* bilayer CrO3: ML-r2SCAN+rVV10 (remark: this method failed a lab check) work of separation 0.283 J/m²
* bilayer RhNiS4: ML-r2SCAN+rVV10 (remark: this method failed a lab check) work of separation 0.725 J/m²
* bilayer As2S3: ML-r2SCAN+rVV10 (remark: this method failed a lab check) work of separation 0.261 J/m²
* bilayer CuGa2Te4: ML-r2SCAN+rVV10 (remark: this method failed a lab check) work of separation 0.313 J/m²
* bilayer PbAs2Te4: ML-r2SCAN+rVV10 (remark: this method failed a lab check) work of separation 0.342 J/m²
* bilayer HfTeS4: ML-r2SCAN+rVV10 (remark: this method failed a lab check) work of separation 0.256 J/m²
* bilayer TaTi2TeSe: ML-r2SCAN+rVV10 (remark: this method failed a lab check) work of separation 0.451 J/m²
* bilayer SnSCl3F: ML-r2SCAN+rVV10 (remark: this method failed a lab check) work of separation 0.201 J/m²
* bilayer VGeTe3: ML-r2SCAN+rVV10 (remark: this method failed a lab check) work of separation 0.299 J/m²
* bilayer Bi2Se3: ML-r2SCAN+rVV10 (remark: this method failed a lab check) work of separation 0.287 J/m²
* bilayer ThTe3: ML-r2SCAN+rVV10 (remark: this method failed a lab check) work of separation 0.294 J/m²
* bilayer ScPS4: ML-r2SCAN+rVV10 (remark: this method failed a lab check) work of separation 0.229 J/m²
* bilayer ScOCl: ML-r2SCAN+rVV10 (remark: this method failed a lab check) work of separation 0.209 J/m²
* 2L 1T-Nb2CS2: ML-r2SCAN+rVV10 (remark: this method failed a lab check) work of separation 0.393 J/m²
* bilayer Mg2Tl2Te5: ML-r2SCAN+rVV10 (remark: this method failed a lab check) work of separation 0.292 J/m²
* bilayer Hf5P2Te4: ML-r2SCAN+rVV10 (remark: this method failed a lab check) work of separation 0.379 J/m²
* bilayer YPS4: ML-r2SCAN+rVV10 (remark: this method failed a lab check) work of separation 0.217 J/m²
* bilayer VI2: ML-r2SCAN+rVV10 (remark: this method failed a lab check) work of separation 0.206 J/m²
* bilayer TaCl2: ML-r2SCAN+rVV10 (remark: this method failed a lab check) work of separation 0.241 J/m²
* bilayer BaAsTe3: ML-r2SCAN+rVV10 (remark: this method failed a lab check) work of separation 0.326 J/m²
* bilayer TaSe2I2: ML-r2SCAN+rVV10 (remark: this method failed a lab check) work of separation 0.233 J/m²
* bilayer SnCl2: ML-r2SCAN+rVV10 (remark: this method failed a lab check) work of separation 0.247 J/m²
* bilayer MgBr2: ML-r2SCAN+rVV10 (remark: this method failed a lab check) work of separation 0.175 J/m²
* bilayer Nb2Se3: ML-r2SCAN+rVV10 (remark: this method failed a lab check) work of separation 0.373 J/m²
* bilayer Hf3Te2: ML-r2SCAN+rVV10 (remark: this method failed a lab check) work of separation 0.459 J/m²
* bilayer PdSeS: ML-r2SCAN+rVV10 (remark: this method failed a lab check) work of separation 0.413 J/m²
* bilayer RhGaTe4: ML-r2SCAN+rVV10 (remark: this method failed a lab check) work of separation 0.423 J/m²
* bilayer AgPtTe4: ML-r2SCAN+rVV10 (remark: this method failed a lab check) work of separation 0.563 J/m²
* bilayer NbO2I: ML-r2SCAN+rVV10 (remark: this method failed a lab check) work of separation 0.267 J/m²
* bilayer TaSe2Cl2: ML-r2SCAN+rVV10 (remark: this method failed a lab check) work of separation 0.234 J/m²
* bilayer TaFeS4: ML-r2SCAN+rVV10 (remark: this method failed a lab check) work of separation 0.339 J/m²
* bilayer Cu2As4S3Cl2: ML-r2SCAN+rVV10 (remark: this method failed a lab check) work of separation 0.351 J/m²